Estimated by a model fitted to DFT

At the ML-HSE06 level, In on Hf's site next to Nb on Hf's site in monoclinic HfO2 shows a binding energy (positive if they attract) (between neutral defects) of 3.52 eV.